Surrogate-model predictions

Si3N4, Zn on interstitial sites with charge +2, β-phase | ML-predicted r2SCAN | activation energy for migration 0.03 eV